Approximate values from a learned model for materials that may not exist (not calculations)

When GaP/AlAs0.9375Sb0.0625 on GaAs(001) is calculated with ML-HSE06 + spin-orbit coupling (remark: this method failed a lab check), the electron barrier from the first layer into the second is 0.0 eV.
When the junction between In0.4375Al0.25Ga0.3125P and In0.5Al0.125Ga0.375As on a (001) InAs substrate is calculated with ML-HSE06 + spin-orbit coupling (remark: this method failed a lab check), the electron barrier from the first layer into the second is -0.5 eV.
When the junction between InAs0.75P0.25 and In0.875Al0.125As0.875P0.125 on a (001) GaAs substrate is calculated with ML-HSE06 + spin-orbit coupling (remark: this method failed a lab check), the electron barrier from the first layer into the second is 0.1 eV.
We ran ML-HSE06 + spin-orbit coupling on AlSb/AlAs0.5625Sb0.4375 on GaSb(110) (remark: this method failed a lab check) and found that its electron barrier from the first layer into the second is -0.3 eV.